Approximate values from a learned model for known or invented materials (not simulated directly)

Q: What does ML-r2SCAN meta-GGA give for orthorhombic CrRu5Sc6 [Immm]?
A: The Debye velocity is 3.31 km/s.

Q: What does ML-r2SCAN meta-GGA give for orthorhombic PdRh5 [Cmmm]?
A: The Debye velocity is 3.66 km/s.